Estimates, from a fitted model

# ML-estimated Young modulus [GPa]; ML-estimated formation enthalpy [eV/atom]; ML-estimated coefficient of thermal conductivity [W/(m K)]
Re2H: 380, 0.01, 42.3
Pb5Rh4Ga: 90, -0.24, 12.3
Au2C: 90, 0.63, 17.5
Ti0.9Zr0.1B2: 558, -1.08, 99
RuSi2: 270, -0.50, 16.8
Co21Cd2B6: 220, -0.13, 15.4
Nb1.06Zr1.94: 55, -0.05, 13.7
Zr0.2Nb0.8B: 460, -0.85, 62